Estimates from a network trained on simulations for materials that may not exist.

- F-43m TmNiSb(110) on Fd-3m Si(100), fit 4: ML-r²SCAN+rVV10 (remark: this method failed a lab check) work of separation W_sep 2.15 J m-2
- TiN(001) bonded to Nb2O5(100) (B-type pentoxide structure): ML-r²SCAN+rVV10 with HSE06 band edges electron barrier height 0.38 eV
- CaHf9SN6O12 (space group P-1): ML-DFT (r2SCAN) low-frequency dielectric constant 18.2
- SiPd8 (space group P-31m): ML-DFT (r2SCAN) enthalpy of formation -0.21 eV per atom
- Pt3Sn(111) bonded to ZnF2(100) (rutile structure): ML-r²SCAN+rVV10 with HSE06 band edges electron barrier height 1.55 eV
- MnLi7In2Sb2 (space group I4/mmm): ML-hybrid DFT (HSE06) estimated E_gap 0.00 eV
- Sm3Ga3Te2SeS6 (space group Pnma): ML-HSE06+D3 enthalpy of formation -1.46 eV per atom
- SrF2(110)/SnSe(100) (Pnma) heterojunction: ML-r²SCAN+rVV10 with HSE06 band edges VBM of SrF2 relative to SnSe -4.69 eV
- Li3CuAt4 (space group Pna21): ML-r²SCAN+rVV10 enthalpy of formation -0.84 eV per atom
- melt-quenched amorphous Hf0.8Al0.2O0.271N1.086: ML-r²SCAN with HSE06's shift (remark: a learned potential made the glass; this method failed a lab check) estimated optical band gap (Tauc) 2.98 eV
- NbMn5P5 (space group C2/m), Nb_Mn + Mn_Nb antisite pair, charge: 0: ML-DFT (r2SCAN) total energy change on exchanging the positions of two nearby atoms 0.78 eV
- Ba2Sr4Tm3Nb3O18 (space group Fm-3m): ML-DFT (r2SCAN) m_e* 1.04 m_e
- melt-quenched amorphous As29Ge26Sb7Te30Se8: ML-r²SCAN+D3 (remark: a learned potential made the glass) ΔE_f 0.06 eV per atom
- LaZn9Ga3 (space group C2/m): ML-DFT (r2SCAN) enthalpy of formation -0.17 eV per atom
- R-3m TlBiTe2(10-14) on F-43m TiPtSn(100): ML-r²SCAN+rVV10 with HSE06 band edges VBM of TlBiTe2 relative to TiPtSn -0.15 eV
- amorphous B58Ni30Ta12: ML-DFT (r2SCAN) (remark: a learned potential made the glass) gravimetric density 8.64 g/cm3